Estimated by a model fitted to DFT

Pm-3m NbIr3(100) on P63/m Nb3Te4(10-10) by ML-estimated r2SCAN+rVV10 -> work of separation (WoS) 2.61 J m-2
P4/mbm V3B2(201) on Pm-3m YAg(110) by ML-estimated r2SCAN+rVV10 -> work of separation (WoS) 3 J m-2
Pnma PtSi(101) on P63/mmc Ti2GaN(0001) by ML-estimated r2SCAN+rVV10 -> work of separation (WoS) 4.6 J m-2
cubic LiZn (110) on a hexagonal SrCuAs (10-10) substrate by ML-estimated r2SCAN+rVV10 (remark: this method failed a lab check: work of separation) -> work of separation (WoS) 1.13 J m-2
zinc (0001)–Ga-terminated Ti2GaC (0001) interface by ML-estimated r2SCAN+rVV10 (remark: this method has passed no lab check, and failed one on pairs that react) -> interfacial cleavage energy 1.72 J m-2
tetragonal tin (100) on a tetragonal copper zinc germanium selenide (001) substrate by ML-estimated r2SCAN+rVV10 (remark: this method failed a lab check: work of separation) -> work of separation (WoS) 0.67 J m-2
L12 ThRh3 (111) on a fcc aluminum (110) substrate by ML-estimated r2SCAN+rVV10 -> work of separation (WoS) 3.63 J m-2
Pm-3m BaSnO3(110) on I-4 ZnGa2Te4(100) by ML-estimated r2SCAN+rVV10 -> work of separation (WoS) 0.34 J m-2
cubic ScPd3 (100) on a trigonal AgScSe2 (10-12) substrate by ML-estimated r2SCAN+rVV10 (remark: this method failed a lab check: work of separation) -> work of separation (WoS) 1.76 J m-2
tetragonal ditantalum boride (001) on an orthorhombic silicon disulfide (110) substrate by ML-estimated r2SCAN+rVV10 (remark: this method failed a lab check: work of separation) -> work of separation (WoS) 1.21 J m-2
Pnma PtGe(101) on Cmcm Y3Ge4(001) by ML-estimated r2SCAN+rVV10 -> work of separation (WoS) 2.31 J m-2
orthorhombic germanium monosulfide (100) on a monoclinic zinc tungstate (110) substrate by ML-estimated r2SCAN+rVV10 -> work of separation (WoS) 0.47 J m-2
antifluorite potassium sulfide (111) on an orthorhombic Ge2ON2 (010) substrate by ML-estimated r2SCAN+rVV10 -> work of separation (WoS) 1.14 J m-2
aluminum (111)–Co-terminated cobalt monosilicide (111) interface by ML-estimated r2SCAN+rVV10 (remark: this method has passed no lab check, and failed one on pairs that react) -> interfacial cleavage energy 2.69 J m-2
orthorhombic rubidium trisulfide (110) on an orthorhombic potassium triselenide (110) substrate by ML-estimated r2SCAN+rVV10 -> work of separation (WoS) 0.57 J m-2
cubic hafnium nitride (100) on a bcc vanadium (100) substrate by ML-estimated r2SCAN+rVV10 -> work of separation (WoS) 3.31 J m-2
body-centered tetragonal indium (001) on a β-WP2 (111) substrate by ML-estimated r2SCAN+rVV10 -> work of separation (WoS) 1.66 J m-2
tetragonal Ta2Ni (101) on a hexagonal yttrium diboride (10-11) substrate by ML-estimated r2SCAN+rVV10 -> work of separation (WoS) 4.09 J m-2
orthorhombic ditungsten carbide (101) on a fcc silver (110) substrate by ML-estimated r2SCAN+rVV10 -> work of separation (WoS) 2.6 J m-2
fcc copper (111) on a C15 HfMo2 (100) substrate by ML-estimated r2SCAN+rVV10 -> work of separation (WoS) 3.6 J m-2
Fd-3m NdMg2(111) on F-43m BP(111)B by ML-estimated r2SCAN+rVV10 (remark: this method failed a lab check: work of separation) -> work of separation (WoS) 2.87 J m-2
orthorhombic Pd3S (111) on a rhombohedral Ca2AsI (0001) substrate by ML-estimated r2SCAN+rVV10 (remark: this method failed a lab check: work of separation) -> work of separation (WoS) 0.81 J m-2
orthorhombic titanium digermanide (010) on a rock-salt indium monotelluride (111) substrate by ML-estimated r2SCAN+rVV10 -> work of separation (WoS) 1.15 J m-2
hexagonal Pd2Ge (10-10) on a rutile ruthenium dioxide (100) substrate by ML-estimated r2SCAN+rVV10 -> work of separation (WoS) 1.76 J m-2
X1-La2SiO5 (100) on a monoclinic tantalum oxynitride (100) substrate by ML-estimated r2SCAN+rVV10 -> work of separation (WoS) 1.28 J m-2
magnesium (0001)–indium tantalate (−111) interface by ML-estimated r2SCAN+rVV10 (remark: this method failed a lab check: a work of adhesion's change between two substrates) -> interfacial cleavage energy 1.73 J m-2
bcc vanadium (110) on a cubic zirconium dodecaboride (110) substrate by ML-estimated r2SCAN+rVV10 -> work of separation (WoS) 5.93 J m-2
monoclinic CuAl (10-1) on a hexagonal magnesium (10-10) substrate by ML-estimated r2SCAN+rVV10 -> work of separation (WoS) 1.86 J m-2
Fm-3m ErSb(100) on Fm-3m Pb(111) by ML-estimated r2SCAN+rVV10 -> work of separation (WoS) 0.82 J m-2
cubic LaRh2 (111) on a monoclinic ditellurium pentoxide (100) substrate by ML-estimated r2SCAN+rVV10 (remark: this method failed a lab check: work of separation) -> work of separation (WoS) 3.82 J m-2
cubic TbHg (111) on a cubic cadmium telluride (110) substrate by ML-estimated r2SCAN+rVV10 (remark: this method failed a lab check: work of separation) -> work of separation (WoS) 1.7 J m-2
MoSi2-type TaNi2 (001) on a trigonal BaMg2Bi2 (10-11) substrate by ML-estimated r2SCAN+rVV10 (remark: this method failed a lab check: work of separation) -> work of separation (WoS) 1.78 J m-2